Surrogate-model predictions

Formula & Method & Remark & Work per unit area to separate the interface into two free surfaces [J/m2] \\
\hline
Pm-3n V3Si(100) on I4/mcm Zr2Si(001) & surrogate r2SCAN+rVV10 & - & 4.2 \\
orthorhombic platinum silicide (101) with an α-Co2Si(101) overlayer & surrogate r2SCAN+rVV10 & - & 4.2 \\
cubic Ir3Ge7(100) with a cubic TaIr3(100) overlayer & surrogate r2SCAN+rVV10 & - & 4.3 \\
Pna21 ZnSiN2(010) on Immm CsO(011) & surrogate r2SCAN+rVV10 & - & 0.5 \\
rhombohedral perovskite LaCuO3(10-14) with a hexagonal niobium gallium carbide (0001) overlayer & surrogate r2SCAN+rVV10 & - & 6.3 \\
cubic HfRu(100) with a body-centered cubic niobium(110) overlayer & surrogate r2SCAN+rVV10 & - & 5.2 \\
Fm-3m Cu(100) on P4/nmm LaCuOSe(102) & surrogate r2SCAN+rVV10 & this method failed a lab check: work of separation & 1.3 \\
Cmcm ZrSi(010) on C2/m Pt3Si(10-1) & surrogate r2SCAN+rVV10 & - & 3.4 \\